Approximate values from a learned model for real and hypothetical materials.

We ran ML-HSE06 on amorphous 89.2SiO₂-8.2MgO-2.6Ta₂O₅ (mol%) (remark: a learned potential made the glass) and found that its estimated bandgap energy with band tails included is 5.5 eV.

When zircon-structured YVO4(100) covered by K(110) is calculated with ML-r2SCAN+rVV10 with HSE06 band edges, the n-SBH is 0.1 eV.

We ran ML-r2SCAN+rVV10 on CuInSe2(110) (I-42d) deposited on ThCu2P2(0001) (P-3m1) (remark: this method failed a lab check) and found that its interface separation energy is 0.8 J/m^2.

When Sr0.5Ca0.5HfO3/SrHf0.25Sn0.75O3 on LaAl0.5Y0.5O3(001) is calculated with an ML model of a dielectric-dependent hybrid + SOC (remark: this method failed a lab check), the ΔE_c (SrHf0.25Sn0.75O3 relative to Sr0.5Ca0.5HfO3) is -1.2 eV.

When a SiGe(110) (F-43m)/GeO2(110) (P4_2/mnm) stack is calculated with ML-r2SCAN+rVV10 with HSE06 band edges, the ΔE_v (SiGe relative to GeO2) is 3.1 eV.

We ran ML-HSE06 on the Te_W defect in WTe2 [No. 194] (remark: further charges may be stable) and found that its (+1/0) defect level above the top of the valence band is 0.3 eV.

We ran ML-r2SCAN+rVV10 on monolayer BiOI on Ag(110) and found that its W_ad (unrelaxed) is 0.5 J/m^2.

When the (100) surface of FeWB [P4/mbm] is calculated with ML-r2SCAN, the γ_surf is 3.4 J/m^2.

We ran ML-r2SCAN with HSE06 band edges on Zr2Si on AlN(000-1) (remark: this method failed a lab check) and found that its n-SBH is 2.0 eV.

We ran ML-r2SCAN+rVV10 with HSE06 band edges on monolayer BiOBr on TiC(100) (remark: this method failed a lab check) and found that its n-SBH is -0.2 eV.

We ran ML-r2SCAN+rVV10 on I41/a CaWO4(001) on Fm-3m NbC(100) (remark: this method failed a lab check) and found that its interface separation energy is 1.0 J/m^2.

We ran ML-HSE06 + SOC on InAs0.9375Sb0.0625/AlSb on GaAs(110) (remark: this method failed a lab check) and found that its ΔE_v (InAs0.9375Sb0.0625 relative to AlSb) is -0.2 eV.